formula, space group, system, theory, remark, result
Br2Hg3Te2, "I213, cubic", -, ML-r2SCAN and r2SCAN+rVV10, -, electronic permittivity 6.78
"BaHfxTi1−xO3 (x = 0.75)/KTaO3, strained to KNbO3 (001)", -, -, an ML model of a dielectric-dependent hybrid with spin–orbit coupling, this method failed a lab check, electron barrier from the first layer into the second -0.72 eV
Cr10Hg3O8Sb5Se16, "C2/m, monoclinic", -, ML-r2SCAN, -, plasma energy in r2SCAN 1.30 eV
"a-Se-As-Pt (41 at.% As and 17 at.% Pt, balance Se)", -, -, ML-r2SCAN+rVV10, a learned potential made the glass, density 5.65 g/cm³
BiAsTe2S, R3m, -, ML-HSE06, -, electronic permittivity 22.3
cubic TiNiSn(100)/tetragonal BaWO4(001), -, -, ML-r2SCAN+rVV10 with HSE06 band edges, -, valence offset (film less substrate) 4.43 eV
AuIn3Pu2, "P6/mmm, hexagonal", -, ML-r2SCAN, -, formation energy -0.51 eV/atom
K(110) on SiO2(001) (α-cristobalite structure), -, -, ML-r2SCAN+rVV10, this method failed a lab check, work of separation 1.56 J/m²
PdS5Zn4, "P42/m, tetragonal", -, "ML-r2SCAN, quasi-harmonic to first order", -, mean linear thermal expansion at 300 K by r2SCAN 6.1 10⁻⁶/K
amorphous Ga14Si17Se69, -, -, ML-r2SCAN+D3, a learned potential made the glass, formation energy -0.38 eV/atom
Ir3Tc, "Pm-3m, cubic", -, ML-r2SCAN, -, formation energy -0.14 eV/atom
Mg2GaPN4, I-4, N on Ga's site, ML-HSE06, further charges may be stable, transition level above valence band (+1/0) 1.58 eV
amorphous silicon phosphorus oxide (P/(Si+P) = 0.32), -, -, ML-r2SCAN+rVV10, a learned potential made the glass, Young's modulus 60 GPa
a-Ba-Sr-O (cation ratio Ba:Sr = 53:47), -, -, ML-r2SCAN, a learned potential made the glass, static dielectric constant 16.2
La2LuSnSi2O9F, P1, -, ML-r2SCAN, -, bulk modulus 91 GPa
amorphous Co53Hf33Sr14 oxide, -, -, ML-r2SCAN+rVV10, a learned potential made the glass, density 6.94 g/cm³
"orthorhombic Ca3SiO(100)/trigonal SiO2(10-11), lattice match 2", -, -, ML-r2SCAN+rVV10 with HSE06 band edges, -, valence offset (film less substrate) 5.93 eV
Y2HgGe2, P4/mbm, -, ML-r2SCAN, -, formation energy -0.77 eV/atom
N-terminated diamond(111) contacted by SrGe, -, -, ML-r2SCAN with HSE06 band edges, this method failed a lab check, electron barrier 0.48 eV
NbVW, "P4/nmm, tetragonal", -, ML-r2SCAN, -, formation energy -0.01 eV/atom
Bi4Pb3Rh3, "I4/mcm, tetragonal", (1 0 0) surface plane, ML-RPBE, -, adsorption energy of CO by RPBE -1.24 eV
Ge2Rh2Sc, "P63/mmc, hexagonal", -, ML-r2SCAN, -, resistivity at 300 K 27.9 μΩ cm
NiSr, "R-3m, rhombohedral", (0001) surface plane, ML-r2SCAN+rVV10, -, work function 3.04 eV
GaS7Sc4, "P21/m, monoclinic", -, ML-r2SCAN, -, estimated band gap 0.00 eV